Surrogate-model predictions

quartz (SiO2) in P3221, single Al atom replacing Si immediately neighbouring N occupying one O site; estimated HSE06 (remark: shallow levels aren't counted); transition level above valence band (+3/+2): 0.53 eV
monoclinic HfO2, nearest-neighbour pair of one N atom in an interstitial position and an extra N atom between lattice sites; ML-predicted HSE06; binding energy, neutral complex from neutral partners: 1.87 eV